{"compound": "TlZr2N MAX phase", "method": "ML-HSE06", "predicted bandgap energy [eV]": 0.0}